Predictions of a model fitted to DFT for known or invented materials (not first-principles results).

Calculations on Sr3Zn2 (space group P4/mbm, tetragonal) with ML-DFT-PBEsol yield a phonon-limited resistivity at 300 K of 56 μΩ cm.